Estimates for ideal, clean interfaces

1. orthorhombic KAuO2 (001) covered by tetragonal Pt2Si (101): ML-r²SCAN+rVV10 (remark: this method failed a lab check: work of separation) work of interfacial separation 0.5 J m-2
2. cubic TiIr3 (110) covered by tetragonal VNi3 (112): ML-r²SCAN+rVV10 work of interfacial separation 5 J m-2
3. monoclinic TaON (100) covered by cubic Ra (100): ML-r²SCAN+rVV10 (remark: this method failed a lab check: work of separation) work of interfacial separation 1.5 J m-2
4. TiSi2 (111) [Fddd] covered by monoclinic Ni3Sn4 (20-1): ML-r²SCAN+rVV10 work of interfacial separation 2.4 J m-2
5. trigonal AgScSe2 (10-12) covered by cubic Cu (111): ML-r²SCAN+rVV10 (remark: this method failed a lab check: work of separation) work of interfacial separation 1.4 J m-2
6. P4/mbm V3B2(201) on I4/mmm Pt2Si(112): ML-r²SCAN+rVV10 work of interfacial separation 4.1 J m-2
7. tetragonal Ir3Si (101) covered by hexagonal Ta2GaC (0001): ML-r²SCAN+rVV10 work of interfacial separation 6.5 J m-2
8. orthorhombic ZrGe (110) covered by cubic Y2C3 (100): ML-r²SCAN+rVV10 work of interfacial separation 2.1 J m-2